Estimated by a model fitted to DFT

ML-r2SCAN+rVV10 predicts that F-43m ScPtSb(110) on I-42d ZnGeP2(110) has a work of separation of 1.5 J m-2. ML-r2SCAN+rVV10 gives P63/mmc Ti(0001) on P4/nmm BiOF(001) (remark: this method failed a lab check: work of separation) a work of separation of 2.5 J m-2.